crystal; space group; functional; ε_inf
Mg₈ZnSeS₈; R3̄m; ML-HSEsol; 5.1